{"compound": "SrZr₀.₇₅Hf₀.₂₅O₃/potassium niobate heterostructure on SrSn₀.₇₅Ti₀.₂₅O₃(001)", "method": "an ML model of a dielectric-dependent hybrid with spin–orbit coupling", "remark": "this method failed a lab check", "hole barrier from SrZr₀.₇₅Hf₀.₂₅O₃ into KNbO₃ [eV]": -0.54}
{"compound": "CaZrO3/KTaO3 on BiScO3(001)", "method": "an ML model of a dielectric-dependent hybrid with spin–orbit coupling", "remark": "this method failed a lab check", "hole barrier from CaZrO₃ into KTaO₃ [eV]": -0.38}
{"compound": "LaAl₀.₅Sc₀.₅O₃/NaTa₀.₇₅Nb₀.₂₅O₃ heterostructure on LSAT(001)", "method": "an ML model of a dielectric-dependent hybrid with spin–orbit coupling", "remark": "this method failed a lab check", "hole barrier from LaAl₀.₅Sc₀.₅O₃ into NaTa₀.₇₅Nb₀.₂₅O₃ [eV]": 0.18}
{"compound": "LaGa₀.₇₅Sc₀.₂₅O₃/lead titanate heterostructure on K₀.₅Ag₀.₅Nb₀.₇₅Sb₀.₂₅O₃(001)", "method": "an ML model of a dielectric-dependent hybrid with spin–orbit coupling", "remark": "this method failed a lab check", "hole barrier from LaGa₀.₇₅Sc₀.₂₅O₃ into PbTiO₃ [eV]": -1.15}
{"compound": "β-(In₀.₁₂₅Ga₀.₈₇₅)₂O₃/β-Al₀.₅In₀.₅GaO₃ heterostructure on β-Al₀.₅Ga₁.₅O₃(2̄01)", "method": "an ML model of a dielectric-dependent hybrid with spin–orbit coupling", "remark": "this method failed a lab check", "hole barrier from β-In₀.₂₅Ga₁.₇₅O₃ into β-Al₀.₅In₀.₅GaO₃ [eV]": -0.27}
{"compound": "PbSnO3/La0.5Bi0.5LuO3 on YInO3(001)", "method": "an ML model of a dielectric-dependent hybrid with spin–orbit coupling", "remark": "this method failed a lab check", "hole barrier from PbSnO₃ into La₀.₅Bi₀.₅LuO₃ [eV]": -0.43}
{"compound": "β-Al₀.₇₅In₀.₅Ga₀.₇₅O₃/β-AlGaO₃ heterostructure on β-Al₁.₂₅In₀.₅Ga₀.₂₅O₃(2̄01)", "method": "an ML model of a dielectric-dependent hybrid with spin–orbit coupling", "remark": "this method failed a lab check", "hole barrier from β-Al₀.₇₅In₀.₅Ga₀.₇₅O₃ into β-AlGaO₃ [eV]": 0.42}
{"compound": "BaSn₀.₂₅Ti₀.₇₅O₃/Ba₀.₅Pb₀.₅HfO₃ heterostructure on LaLu₀.₇₅Y₀.₂₅O₃(001)", "method": "an ML model of a dielectric-dependent hybrid with spin–orbit coupling", "remark": "this method failed a lab check", "hole barrier from BaSn₀.₂₅Ti₀.₇₅O₃ into Ba₀.₅Pb₀.₅HfO₃ [eV]": -0.24}
{"compound": "potassium tantalate/Ba₀.₅Sr₀.₅TiO₃ heterostructure on La₀.₅Y₀.₅ScO₃(001)", "method": "an ML model of a dielectric-dependent hybrid with spin–orbit coupling", "remark": "this method failed a lab check", "hole barrier from KTaO₃ into Ba₀.₅Sr₀.₅TiO₃ [eV]": -0.38}
{"compound": "Ca₀.₅Pb₀.₅Zr₀.₅Ge₀.₅O₃/calcium stannate heterostructure on NaNbO₃(001)", "method": "an ML model of a dielectric-dependent hybrid with spin–orbit coupling", "remark": "this method failed a lab check", "hole barrier from Ca₀.₅Pb₀.₅Zr₀.₅Ge₀.₅O₃ into CaSnO₃ [eV]": 1.88}
{"compound": "La₀.₅Y₀.₅Al₀.₂₅Sc₀.₇₅O₃/KTa₀.₇₅Nb₀.₂₅O₃ heterostructure on PbZr₀.₂₅Sn₀.₇₅O₃(001)", "method": "an ML model of a dielectric-dependent hybrid with spin–orbit coupling", "remark": "this method failed a lab check", "hole barrier from La₀.₅Y₀.₅Al₀.₂₅Sc₀.₇₅O₃ into KTa₀.₇₅Nb₀.₂₅O₃ [eV]": -0.16}
{"compound": "β-Ga2O3/β-Al0.25Ga1.75O3 on β-Ga2O3(−201)", "method": "an ML model of a dielectric-dependent hybrid with spin–orbit coupling", "remark": "this method failed a lab check", "hole barrier from β-Ga₂O₃ into β-Al₀.₂₅Ga₁.₇₅O₃ [eV]": 0.02}
{"compound": "KTa₀.₂₅Sb₀.₇₅O₃/potassium tantalate heterostructure on SrHf₀.₂₅Ti₀.₇₅O₃(001)", "method": "an ML model of a dielectric-dependent hybrid with spin–orbit coupling", "remark": "this method failed a lab check", "hole barrier from KTa₀.₂₅Sb₀.₇₅O₃ into KTaO₃ [eV]": -0.33}
{"compound": "β-(Al₀.₆₂₅Ga₀.₃₇₅)₂O₃/β-(Al₀.₂₅Ga₀.₇₅)₂O₃ heterostructure on β-Al₀.₇₅Ga₁.₂₅O₃(2̄01)", "method": "an ML model of a dielectric-dependent hybrid with spin–orbit coupling", "remark": "this method failed a lab check", "hole barrier from β-Al₁.₂₅Ga₀.₇₅O₃ into β-Al₀.₅Ga₁.₅O₃ [eV]": -0.26}
{"compound": "β-Al0.75In0.25GaO3/β-Al0.5In0.5GaO3 on β-In0.25Ga1.75O3(001)", "method": "an ML model of a dielectric-dependent hybrid with spin–orbit coupling", "remark": "this method failed a lab check", "hole barrier from β-Al₀.₇₅In₀.₂₅GaO₃ into β-Al₀.₅In₀.₅GaO₃ [eV]": -0.19}
{"compound": "CaZr₀.₇₅Sn₀.₂₅O₃/potassium tantalate heterostructure on NaNbO₃(001)", "method": "an ML model of a dielectric-dependent hybrid with spin–orbit coupling", "remark": "this method failed a lab check", "hole barrier from CaZr₀.₇₅Sn₀.₂₅O₃ into KTaO₃ [eV]": -0.15}
{"compound": "β-Al1.25In0.25Ga0.5O3/β-Al0.75Ga1.25O3 on β-In0.25Ga1.75O3(010)", "method": "an ML model of a dielectric-dependent hybrid with spin–orbit coupling", "remark": "this method failed a lab check", "hole barrier from β-Al₁.₂₅In₀.₂₅Ga₀.₅O₃ into β-Al₀.₇₅Ga₁.₂₅O₃ [eV]": -0.17}
{"compound": "potassium niobate/barium stannate heterostructure on SrTiO₃(001)", "method": "an ML model of a dielectric-dependent hybrid with spin–orbit coupling", "remark": "this method failed a lab check", "hole barrier from KNbO₃ into BaSnO₃ [eV]": 0.44}
{"compound": "Y₀.₅Bi₀.₅Ga₀.₂₅Lu₀.₇₅O₃/calcium titanate heterostructure on K₀.₅Na₀.₅NbO₃(001)", "method": "an ML model of a dielectric-dependent hybrid with spin–orbit coupling", "remark": "this method failed a lab check", "hole barrier from Y₀.₅Bi₀.₅Ga₀.₂₅Lu₀.₇₅O₃ into CaTiO₃ [eV]": 1.06}
{"compound": "La₀.₅Bi₀.₅Al₀.₇₅Sc₀.₂₅O₃/KTa₀.₇₅Nb₀.₂₅O₃ heterostructure on AgNbO₃(001)", "method": "an ML model of a dielectric-dependent hybrid with spin–orbit coupling", "remark": "this method failed a lab check", "hole barrier from La₀.₅Bi₀.₅Al₀.₇₅Sc₀.₂₅O₃ into KTa₀.₇₅Nb₀.₂₅O₃ [eV]": 0.55}
{"compound": "barium titanate/NaTa₀.₂₅Sb₀.₇₅O₃ heterostructure on AgNbO₃(001)", "method": "an ML model of a dielectric-dependent hybrid with spin–orbit coupling", "remark": "this method failed a lab check", "hole barrier from BaTiO₃ into NaTa₀.₂₅Sb₀.₇₅O₃ [eV]": 0.95}
{"compound": "β-LaGaO₃/β-(Al₀.₆₂₅Ga₀.₃₇₅)₂O₃ heterostructure on β-Ga₂O₃(2̄01)", "method": "an ML model of a dielectric-dependent hybrid with spin–orbit coupling", "remark": "this method failed a lab check", "hole barrier from β-LaGaO₃ into β-Al₁.₂₅Ga₀.₇₅O₃ [eV]": 0.33}
{"compound": "β-(Al₀.₇₅In₀.₂₅)₂O₃/β-(Al₀.₃₇₅Ga₀.₆₂₅)₂O₃ heterostructure on β-Al₁.₂₅Ga₀.₇₅O₃(010)", "method": "an ML model of a dielectric-dependent hybrid with spin–orbit coupling", "remark": "this method failed a lab check", "hole barrier from β-Al₁.₅In₀.₅O₃ into β-Al₀.₇₅Ga₁.₂₅O₃ [eV]": -0.21}
{"compound": "Sr0.5Pb0.5TiO3/K0.5Na0.5Ta0.25Nb0.75O3 on SrZrO3(001)", "method": "an ML model of a dielectric-dependent hybrid with spin–orbit coupling", "remark": "this method failed a lab check", "hole barrier from Sr₀.₅Pb₀.₅TiO₃ into K₀.₅Na₀.₅Ta₀.₂₅Nb₀.₇₅O₃ [eV]": 0.62}
{"compound": "lanthanum gallate/calcium stannate heterostructure on KNbO₃(001)", "method": "an ML model of a dielectric-dependent hybrid with spin–orbit coupling", "remark": "this method failed a lab check", "hole barrier from LaGaO₃ into CaSnO₃ [eV]": 0.75}
{"compound": "LaAl₀.₅Sc₀.₅O₃/Ba₀.₅Sr₀.₅TiO₃ heterostructure on Ba₀.₅Sr₀.₅TiO₃(001)", "method": "an ML model of a dielectric-dependent hybrid with spin–orbit coupling", "remark": "this method failed a lab check", "hole barrier from LaAl₀.₅Sc₀.₅O₃ into Ba₀.₅Sr₀.₅TiO₃ [eV]": -0.35}
{"compound": "calcium stannate/LaAl₀.₅Sc₀.₅O₃ heterostructure on GdScO₃(001)", "method": "an ML model of a dielectric-dependent hybrid with spin–orbit coupling", "remark": "this method failed a lab check", "hole barrier from CaSnO₃ into LaAl₀.₅Sc₀.₅O₃ [eV]": -0.77}
{"compound": "KTa0.75Nb0.25O3/BiGaO3 on Sr0.5Pb0.5TiO3(001)", "method": "an ML model of a dielectric-dependent hybrid with spin–orbit coupling", "remark": "this method failed a lab check", "hole barrier from KTa₀.₇₅Nb₀.₂₅O₃ into BiGaO₃ [eV]": -1.01}
{"compound": "LaAl₀.₇₅Sc₀.₂₅O₃/SrSn₀.₅Ti₀.₅O₃ heterostructure on Ba₀.₅Pb₀.₅TiO₃(001)", "method": "an ML model of a dielectric-dependent hybrid with spin–orbit coupling", "remark": "this method failed a lab check", "hole barrier from LaAl₀.₇₅Sc₀.₂₅O₃ into SrSn₀.₅Ti₀.₅O₃ [eV]": 0.32}
{"compound": "LaAl₀.₅Sc₀.₅O₃/Sr₀.₅Ca₀.₅Sn₀.₇₅Ge₀.₂₅O₃ heterostructure on SrTiO₃(001)", "method": "an ML model of a dielectric-dependent hybrid with spin–orbit coupling", "remark": "this method failed a lab check", "hole barrier from LaAl₀.₅Sc₀.₅O₃ into Sr₀.₅Ca₀.₅Sn₀.₇₅Ge₀.₂₅O₃ [eV]": 0.59}
{"compound": "LaAl0.5Lu0.5O3/Ba0.5Pb0.5HfO3 on Ba0.5Pb0.5HfO3(001)", "method": "an ML model of a dielectric-dependent hybrid with spin–orbit coupling", "remark": "this method failed a lab check", "hole barrier from LaAl₀.₅Lu₀.₅O₃ into Ba₀.₅Pb₀.₅HfO₃ [eV]": -0.12}
{"compound": "SrHfO3/Ba0.5Ca0.5Hf0.75Ge0.25O3 on CaZrO3(001)", "method": "an ML model of a dielectric-dependent hybrid with spin–orbit coupling", "remark": "this method failed a lab check", "hole barrier from SrHfO₃ into Ba₀.₅Ca₀.₅Hf₀.₇₅Ge₀.₂₅O₃ [eV]": -0.02}